Approximate values from a learned model (not calculations).

Calculations on a-SiO2/a-HfO2 (oxide layer: 75% In + 25% Dy) with ML-DFT-r2SCAN (remark: a learned potential made the glass; this method failed a lab check; the HfO2 is largely crystalline) yield a threshold shift of -0.197 V. With ML-DFT-r2SCAN, we obtain for amorphous SiO2/HfO2 with an oxide layer of 75% Sn and 25% Ta (remark: a learned potential made the glass; this method failed a lab check; the HfO2 is largely crystalline) a threshold shift of -0.092 V. Calculations on amorphous SiO2/HfO2 with an oxide layer of 50% Ba and 50% La, at 3.6×10¹⁴ cations/cm² with ML-DFT-r2SCAN (remark: a learned potential made the glass; this method failed a lab check; the HfO2 is largely crystalline) yield a threshold shift of -1.063 V. Calculations on a-SiO2/a-HfO2 (oxide layer: 50% W + 50% Sr) with ML-DFT-r2SCAN (remark: a learned potential made the glass; this method failed a lab check; the HfO2 is largely crystalline) yield a threshold shift of -0.669 V. With ML-DFT-r2SCAN, we obtain for the a-SiO2/a-HfO2 heterostructure with a ternary oxide interlayer of 50 cation% Be and 50 cation% Sr at a cation sheet density of 10.9×10¹⁴ cm⁻² (remark: a learned potential made the glass; this method failed a lab check; the HfO2 is largely crystalline) a threshold shift of -0.661 V. With ML-DFT-r2SCAN, we obtain for amorphous SiO2/HfO2 with an oxide layer of 75% La and 25% Sc (remark: a learned potential made the glass; this method failed a lab check; the HfO2 is largely crystalline) a threshold shift of -0.540 V. Calculations on amorphous SiO2/HfO2 with an oxide layer of 75% Ba and 25% In with ML-DFT-r2SCAN (remark: a learned potential made the glass; this method failed a lab check; the HfO2 is largely crystalline) yield a threshold shift of -1.149 V. With ML-DFT-r2SCAN, we obtain for the a-SiO2/a-HfO2 heterostructure with a ternary oxide interlayer of 50 cation% Sn and 50 cation% Zr at a cation sheet density of 3.6×10¹⁴ cm⁻² (remark: a learned potential made the glass; this method failed a lab check; the HfO2 is largely crystalline) a threshold shift of -0.101 V. With ML-DFT-r2SCAN, we obtain for a-SiO2/a-HfO2 (oxide layer: 75% Ti + 25% Al) (remark: a learned potential made the glass; this method failed a lab check; the HfO2 is largely crystalline) a threshold shift of 0.006 V. Calculations on a stack with V oxide between amorphous SiO2 and amorphous HfO2 with ML-DFT-r2SCAN (remark: a learned potential made the glass; this method failed a lab check; the HfO2 is largely crystalline) yield a threshold shift of -0.233 V. Calculations on a-SiO2/a-HfO2 (oxide layer: 75% Ce + 25% U) with ML-DFT-r2SCAN (remark: a learned potential made the glass; this method failed a lab check; the HfO2 is largely crystalline) yield a threshold shift of -0.432 V. With ML-DFT-r2SCAN, we obtain for a-SiO2/a-HfO2 (oxide layer: 75% Te + 25% P) (remark: a learned potential made the glass; this method failed a lab check; the HfO2 is largely crystalline) a threshold shift of -0.915 V. With ML-DFT-r2SCAN, we obtain for a-SiO2/a-HfO2 (oxide layer: 75% Mg + 25% Zr) (remark: a learned potential made the glass; this method failed a lab check; the HfO2 is largely crystalline) a threshold shift of -0.279 V. Calculations on a-SiO2/a-HfO2 (oxide layer: 75% Sm + 25% Ti) with ML-DFT-r2SCAN (remark: a learned potential made the glass; this method failed a lab check; the HfO2 is largely crystalline) yield a threshold shift of -0.363 V. With ML-DFT-r2SCAN, we obtain for a-SiO2/a-HfO2 (oxide layer: 75% Zr + 25% Nb) (remark: a learned potential made the glass; this method failed a lab check; the HfO2 is largely crystalline) a threshold shift of -0.087 V. Calculations on amorphous SiO2/HfO2 with an oxide layer of 75% Lu and 25% Ga with ML-DFT-r2SCAN (remark: a learned potential made the glass; this method failed a lab check; the HfO2 is largely crystalline) yield a threshold shift of -0.171 V. Calculations on a-SiO2/a-HfO2 (oxide layer: 75% Ce + 25% Dy) with ML-DFT-r2SCAN (remark: a learned potential made the glass; this method failed a lab check; the HfO2 is largely crystalline) yield a threshold shift of -0.458 V. With ML-DFT-r2SCAN, we obtain for a-SiO2/a-HfO2 (oxide layer: 75% Gd + 25% Pb) (remark: a learned potential made the glass; this method failed a lab check; the HfO2 is largely crystalline) a threshold shift of -0.594 V. Calculations on a-SiO2/a-HfO2 (oxide layer: 75% Sc + 25% Y) with ML-DFT-r2SCAN (remark: a learned potential made the glass; this method failed a lab check; the HfO2 is largely crystalline) yield a threshold shift of -0.188 V. With ML-DFT-r2SCAN, we obtain for amorphous SiO2/HfO2 with an oxide layer of 50% B and 50% Mg (remark: a learned potential made the glass; this method failed a lab check; the HfO2 is largely crystalline) a threshold shift of -0.281 V. With ML-DFT-r2SCAN, we obtain for a-SiO2/a-HfO2 (oxide layer: 50% Gd + 50% Tm) (remark: a learned potential made the glass; this method failed a lab check; the HfO2 is largely crystalline) a threshold shift of -0.345 V. Calculations on amorphous SiO2/HfO2 with an oxide layer of W, at 10.9×10¹⁴ cations/cm² with ML-DFT-r2SCAN (remark: a learned potential made the glass; this method failed a lab check; the HfO2 is largely crystalline) yield a threshold shift of -0.222 V. Calculations on a-SiO2/a-HfO2 (oxide layer: 50% Ca + 50% Ge) with ML-DFT-r2SCAN (remark: a learned potential made the glass; this method failed a lab check; the HfO2 is largely crystalline) yield a threshold shift of -0.467 V. Calculations on a-SiO2/a-HfO2 (oxide layer: 75% Ti + 25% Pb) with ML-DFT-r2SCAN (remark: a learned potential made the glass; this method failed a lab check; the HfO2 is largely crystalline) yield a threshold shift of -0.296 V. Calculations on a-SiO2/a-HfO2 (oxide layer: 50% Lu + 50% Sc) with ML-DFT-r2SCAN (remark: a learned potential made the glass; this method failed a lab check; the HfO2 is largely crystalline) yield a threshold shift of -0.188 V. Calculations on a-SiO2/a-HfO2 (oxide layer: 50% Mo + 50% Sc) with ML-DFT-r2SCAN (remark: a learned potential made the glass; this method failed a lab check; the HfO2 is largely crystalline) yield a threshold shift of -0.162 V. Calculations on a-SiO2/a-HfO2 (oxide layer: 50% Ta + 50% Tl) with ML-DFT-r2SCAN (remark: a learned potential made the glass; this method failed a lab check; the HfO2 is largely crystalline) yield a threshold shift of -0.667 V. Calculations on a-SiO2/a-HfO2 (oxide layer: 75% Al + 25% Pr) with ML-DFT-r2SCAN (remark: a learned potential made the glass; this method failed a lab check; the HfO2 is largely crystalline) yield a threshold shift of -0.139 V. With ML-DFT-r2SCAN, we obtain for amorphous SiO2/HfO2 with an oxide layer of 75% Tb and 25% V (remark: a learned potential made the glass; this method failed a lab check; the HfO2 is largely crystalline) a threshold shift of -0.314 V. Calculations on a-SiO2/a-HfO2 (oxide layer: 75% Li + 25% Ca) with ML-DFT-r2SCAN (remark: a learned potential made the glass; this method failed a lab check; the HfO2 is largely crystalline) yield a threshold shift of -0.852 V. Calculations on a-SiO2/a-HfO2 (oxide layer: 75% La + 25% Ga) with ML-DFT-r2SCAN (remark: a learned potential made the glass; this method failed a lab check; the HfO2 is largely crystalline) yield a threshold shift of -0.517 V. Calculations on a-SiO2/a-HfO2 (oxide layer: 75% Zr + 25% Nd) with ML-DFT-r2SCAN (remark: a learned potential made the glass; this method failed a lab check; the HfO2 is largely crystalline) yield a threshold shift of -0.225 V.